A fitted model's guesses for materials that may not exist (not simulated directly).

Ca2CuO2F2 (I4/mmm, no. 139)
functional: ML-HSE06
electronic part of the relative permittivity (εel): 3.45